These calculated values have been blurred a little, so none is exact

| crystal | space group | system | method | remark | result |
|---|---|---|---|---|---|
| InGaZnO4 | P2/m | Si occupying one Ga site and Al occupying one Zn site side by side, an ordered alloy | approximate HSE06 | - | binding energy evaluated at mid-gap -0.37 eV |
| monoclinic HfO2 | - | fluorine on the oxygen site next to scandium replacing a hafnium atom | approximate HSE06 | - | complex binding energy for total charge -1 0.52 eV |
| wurtzite GaN | - | nearest-neighbor pair of In on the Ga site and C replacing a Ga atom | approximate HSE06 | - | binding energy (positive if they attract) (C_Ga(+2) + In_Ga(0) → C_Ga–In_Ga(+2)) 0.3 eV |
| beta-Si3N4 | - | Ge_Si-H_i complex | approximate HSE06 | - | equilibrium binding energy at mid-gap 0.21 eV |
| diamond-cubic Ge | Fd-3m | Si_Ge-V_Ge complex | approximate HSE06 | - | pair binding energy at total charge 0 -0.35 eV |
| silicon | - | substitutional P on the Si site in the first coordination shell of B on the Si sublattice | approximate HSE06 | - | binding energy (positive if they attract) (between neutral defects) 1.1 eV |
| wurtzite ZnO | - | Li_Zn-Na_Zn complex | approximate HSE06 | a level of Li_Zn(0) may be missing; Li_Zn probably holds its hole too weakly here; a level of Na_Zn may be missing | binding energy with pair and constituents neutral 0.25 eV |
| wurtzite BeO | P63mc | V_Be defect directly beside one B atom in place of a host Be atom | approximate HSE06 | - | binding energy (positive if they attract) (Fermi level at mid-gap) 1.23 eV |